| crystal | symmetry | theory | remark | log-log slope of magnetic moment versus volume |
|---|---|---|---|---|
| NbCoRuPt | Pmmm | ML-r²SCAN | - | 2.25 |
| ScZrRuIr | Amm2, no. 38 | ML-r²SCAN | - | 5.62 |
| MnInVF6 | C2 | ML-r2SCAN+U | - | 0.01 |
| Ir5B4 | P63/mmc, no. 194 | ML-r²SCAN | - | 4.24 |
| NiPdF5 | P-1, no. 2 | ML-r2SCAN+U | - | -0.01 |
| Fe3CoN | Pm-3m, no. 221 | ML-r²SCAN | - | 0.54 |
| VRuRh5Ir | Immm, no. 71 | ML-r²SCAN | - | 8.65 |
| RbCr4O8 | I4/m, no. 87 | ML-r2SCAN+U | - | 0.43 |
| MgNiAu6 | P4/mmm, no. 123 | ML-r²SCAN | - | 5.00 |
| NiGeCr4S8 | F-43m, no. 216 | ML-r²SCAN | - | 0.57 |
| Mn2Se3S | P-3m1, no. 164 | ML-r2SCAN+rVV10 | - | 0.33 |
| Tl9Fe9O16 | P-42m, no. 111 | ML-r²SCAN | - | 0.14 |
| Dy3NiGaSe7 | P63, no. 173 | ML-r²SCAN | 4f moments left out | 0.17 |
| BaCuSb2O7 | P21/c, no. 14 | ML-r²SCAN | - | 0.06 |
| CrAu8Ga2 | Pm | ML-r²SCAN | - | 0.29 |
| IrPdFeGa | F-43m, no. 216 | ML-r²SCAN | - | 0.45 |
| Li9CaCu2 | F-43m, no. 216 | ML-r²SCAN | - | -0.03 |
| TaCoIrHf | P21, no. 4 | ML-r²SCAN | - | 2.08 |
| Co3(P2O7)2 | P-3m1, no. 164 | ML-r2SCAN+U | - | 0.10 |
| Li2Lu3Mn3 | Cmcm, no. 63 | ML-r²SCAN | - | 0.50 |
| Ir9Mo | C2/m, no. 12 | ML-r²SCAN | - | 7.54 |
| theophrastite (H2NiO2) | - | ML-r2SCAN+U | - | -0.03 |
| Ba3MnSb2S6 | P-3m1, no. 164 | ML-r2SCAN+U | - | 0.10 |
| Mg6MnO8 | Fm-3m | ML-r2SCAN+U | - | 0.23 |
| MnNiGe | F-43m, no. 216 | ML-r²SCAN | - | 0.67 |
| Al2Ga3Co3Ir | R-3m, no. 166 | ML-r²SCAN | - | 3.92 |
| VPSe3S | C2/c, no. 15 | ML-r2SCAN+rVV10 | - | 0.17 |
| FeAsMoO6 | P42nm, no. 102 | ML-r2SCAN+U | - | 0.17 |
| CoTeSeO6 | P-421c, no. 114 | ML-r2SCAN+U+rVV10 | - | 0.04 |
| TiZn3Co5Au8 | Ama2, no. 40 | ML-r²SCAN | - | 0.66 |
| Ir2Rh5 | C2/c, no. 15 | ML-r²SCAN | - | 8.58 |